Machine-learning estimates, not calculations

polar orthorhombic HfO2, nearest-neighbour configuration of an interstitial O atom and Hf substituting for O by ML-HSE06 => binding energy (positive if they attract) (Hf_O(-1) + O_i(-2) → Hf_O–O_i(-3)) 0.84 eV
hexagonal GaN, nearest-neighbour configuration of substitutional Mo on the Ga site and an empty Ga lattice site by surrogate HSE06 => binding energy for Mo_Ga(+1) + v_Ga(-3) → Mo_Ga–v_Ga(-2) 1.98 eV
4H-SiC, first-neighbour pair formed by Mg at a site normally held by Si and Sn at a site normally held by Si by surrogate HSE06 => reaction energy gain for Mg_Si(0) + Sn_Si(0) → Mg_Si–Sn_Si(0) 0.01 eV